Note: every value here is a machine-learned estimate of the named method's result; none was calculated or measured. Some random noise has been added.

For reference, the ML-r2SCAN relaxed work of separation for Ta₃N₅(110) (pseudobrookite structure) covered first with O at 0.62 monolayer coverage and then with Ag(111) (remark: not checked against measurements) is about 1.2 J/m2.
For Os(0001) on RuSi(110) (caesium chloride structure) with 3.6e14 B atoms per square centimetre where the two meet (remark: this method has passed no lab check, and failed one on pairs that react), the work of adhesion (energy per area to part the interface into relaxed surfaces, leaving the impurity where the energy is lower) at the ML-r²SCAN+rVV10 level of theory is 4.2 J/m2.
According to ML-r2SCAN, the work of adhesion (energy per area to part the interface into relaxed surfaces, leaving the impurity where the energy is lower) for Ga₂O₃(100) (β-gallia structure) coated with Cu(111), with 1.1e15 atoms/cm² of B at the boundary (remark: not checked against measurements) equals 0.37 J/m2.
The ML-r2SCAN number for the work of separation of LaAlO₃(101̄4) (rhombohedral perovskite structure) covered first with 9.9e14 S atoms per square centimetre and then with Ru(0001) (remark: not checked against measurements) is 0.2 J/m2.
Q: What is the ML-r2SCAN film-substrate work of separation (including relaxation, with the impurity remaining on the surface where it is more stable) for the Ta(110)/Al₂O₃(112̄0) (corundum structure) stack with 12.6 atoms/nm² of O between the layers (remark: not checked against measurements)? A: 1.79 J/m2.
Applied to Cu(111) deposited over Cl at an areal density of 8.0 nm^-2 on HfSiO₄(101) (zircon structure) (remark: not checked against measurements), ML-r2SCAN gives the work of separation as 0.1 J/m2.
Density functional theory with ML-r2SCAN puts the relaxed adhesion energy (work per area to split the interface, minimized over which surface keeps the impurity) for an overlayer of Nb(110) on SnO₂(100) (rutile structure) with F at a dose of 8.8e14 cm^-2 at the buried interface (remark: not checked against measurements) at about 2.57 J/m2.
For a system consisting of the CuZn(110)-on-Mg-terminated KMgF₃(001) (cubic perovskite structure) interface carrying an amount of Al equivalent to 1/4 ML (remark: this method failed a lab check: a work of adhesion's change between two substrates), the ML-r²SCAN+rVV10 impurity-modified work of separation is 0.5 J/m2.
For a layer of Cu(111) on a substrate of In₂O₃(0001) (corundum structure) with Cl at an areal density of 6.4 nm^-2 sandwiched between them (remark: not checked against measurements), the work of adhesion (energy per area to part the interface into relaxed surfaces, leaving the impurity where the energy is lower) at the ML-r2SCAN level of theory is about 0.3 J/m2.
The work of adhesion (energy per area to part the interface into relaxed surfaces, leaving the impurity where the energy is lower) that ML-r2SCAN assigns to the interface between Sn(100) and Ga-terminated Ti₂GaC(0001) (211 MAX structure) containing 14.4 atoms of F per square nanometre (remark: not checked against measurements) is about 0.5 J/m2.
When the Ag(111)/Sr-terminated SrHfO₃(010) (orthorhombic perovskite structure) boundary decorated with 6.0e14 B atoms per square centimetre (remark: not checked against measurements) is treated with ML-r2SCAN, the relaxed separation work is about 1.31 J/m2.
With ML-r²SCAN+rVV10, the work of separation after relaxation for Pb-terminated PbTiO₃(100) (tetragonal perovskite structure) coated with Cr(110), with 1.3e15 O atoms per square centimetre at the boundary (remark: this method failed a lab check: a work of adhesion's change between two substrates) is 0.6 J/m2.
The ML-r2SCAN value of the work of separation after relaxation for the Ca(111)-on-Sc₂O₃(110) (bixbyite structure) interface carrying O at a coverage of 2/3 ML (remark: not checked against measurements) is about 1.6 J/m2.
The ML-r2SCAN number for the interfacial work of separation of the Au(111)-on-Ni₂Si(210) (Co2Si structure) interface carrying 9.7 Al atoms per square nanometre (remark: not checked against measurements) is 2.2 J/m2.
The ML-r²SCAN+rVV10 number for the relaxed work of separation (cost per unit area of detaching the film, with the impurity on the more favourable face) of Pd(001) bonded to YOF(0001) (rhombohedral oxyfluoride structure) with Al at 4.0 atoms per nm² in between (remark: this method failed a lab check: a work of adhesion's change between two substrates) is about 0.7 J/m2.
Q: What is the ML-r2SCAN relaxed separation energy per unit area for MoO₃(100) (molybdite structure) coated with Ru(0001), with H impurities at 1.0e15 cm⁻² at the boundary (remark: not checked against measurements)? A: about 0.5 J/m2.
With the ML-r2SCAN functional, the work of separation after relaxation for WB(112) (α-MoB structure) coated with TiN(001), with Zr at a dose of 9.1e14 cm^-2 at the boundary (remark: not checked against measurements) works out to 2.0 J/m2.
